Estimated by a model fitted to DFT

At the estimated r2SCAN+rVV10 level, P-3m1 Zr5Te6(11-20) on Fm-3m Rb2SnCl6(110) (remark: this method failed a lab check: work of separation) shows a W_sep of 1.29 J/m^2. At the estimated r2SCAN+rVV10 level, the copper(II) sulfide (0001) [P63/mmc]/aluminum fluoride (0001) [R-3c] interface (remark: this method failed a lab check: work of separation) shows a W_sep of 0.57 J/m^2. At the estimated r2SCAN+rVV10 level, the sodium(110)/magnesium fluoride (101) (rutile structure) interface (remark: this method failed a lab check: a work of adhesion's change between two substrates) shows a W_sep of 0.41 J/m^2. According to estimated r2SCAN+rVV10, the Pd3Sn(110) [Pm-3m]/barium stannate (100) [Pm-3m] interface (remark: this method failed a lab check: work of separation) has a W_sep of 1.81 J/m^2. According to estimated r2SCAN+rVV10, the samarium(0001) [P63/mmc]/BaMg2Bi2(10-11) [P-3m1] interface (remark: this method failed a lab check: work of separation) has a W_sep of 1.16 J/m^2. According to estimated r2SCAN+rVV10, the NbIr(110) [P4/mmm]/Hf2Ge(112) [I4/mcm] interface has a W_sep of 4.08 J/m^2. At the estimated r2SCAN+rVV10 level, the tungsten(110) [Im-3m]/yttrium oxide (110) [Ia-3] interface (remark: this method failed a lab check: work of separation) shows a W_sep of 1.63 J/m^2. According to estimated r2SCAN+rVV10, the ruthenium(0001) [P63/mmc]/copper(100) [Fm-3m] interface has a W_sep of 3.93 J/m^2. At the estimated r2SCAN+rVV10 level, Ta(110) on RhSi(001) (FeSi structure) (remark: this method has passed no lab check, and failed one on pairs that react) shows a W_sep of 4.2 J/m^2. At the estimated r2SCAN+rVV10 level, the Hf5Al3N(10-10) [P63/mcm]/zinc tin phosphide (110) [I-42d] interface (remark: this method failed a lab check: work of separation) shows a W_sep of 2.33 J/m^2. According to estimated r2SCAN+rVV10, the iridium(100) [Fm-3m]/magnesium iodide (0001) [P-3m1] interface (remark: this method failed a lab check: work of separation) has a W_sep of 0.46 J/m^2. At the estimated r2SCAN+rVV10 level, P6/mmm YGa2(11-20) on F-43m InAs(111)A (remark: this method failed a lab check: work of separation) shows a W_sep of 1.93 J/m^2. At the estimated r2SCAN+rVV10 level, the aluminum(110) [Fm-3m]/hafnium disilicide (010) [Cmcm] interface shows a W_sep of 2.52 J/m^2. At the estimated r2SCAN+rVV10 level, the niobium phosphide (101) [I41md]/tin(100) [I41/amd] interface shows a W_sep of 1.82 J/m^2. At the estimated r2SCAN+rVV10 level, Pm-3n Mo3Ge(111) on P-3m1 La2O2S(0001) (remark: this method failed a lab check: work of separation) shows a W_sep of 2.48 J/m^2. According to estimated r2SCAN+rVV10, the rubidium hexachloroplatinate (100) [Fm-3m]/strontium nitride iodide (0001) [R-3m] interface has a W_sep of 0.3 J/m^2. At the estimated r2SCAN+rVV10 level, the nickel diantimonide (010) [Pnnm]/pentatitanium trisilicide (10-10) [P63/mcm] interface shows a W_sep of 2.67 J/m^2. At the estimated r2SCAN+rVV10 level, the magnesium(0001)/hafnium germanate (112) (scheelite structure) interface (remark: this method failed a lab check: a work of adhesion's change between two substrates) shows a W_sep of 2.08 J/m^2. At the estimated r2SCAN+rVV10 level, the iron monoboride (110) [Pnma]/magnesium(0001) [P63/mmc] interface shows a W_sep of 1.77 J/m^2. At the estimated r2SCAN+rVV10 level, the platinum(111) [Fm-3m]/SrCaSi(001) [Pnma] interface (remark: this method failed a lab check: work of separation) shows a W_sep of 3.27 J/m^2. According to estimated r2SCAN+rVV10, P-31c Ti3O(0001) on P63/mmc Ti2GaC(0001) has a W_sep of 4.47 J/m^2. According to estimated r2SCAN+rVV10, the Ir3Si(110) [I4/mcm]/ruthenium(10-11) [P63/mmc] interface has a W_sep of 5.77 J/m^2. According to estimated r2SCAN+rVV10, the niobium(110) [Im-3m]/molybdenum diphosphide (021) [Cmc21] interface has a W_sep of 3.97 J/m^2. At the estimated r2SCAN+rVV10 level, the platinum(110) [Fm-3m]/sodium bismuthate (0001) [R-3] interface (remark: this method failed a lab check: work of separation) shows a W_sep of 1.76 J/m^2.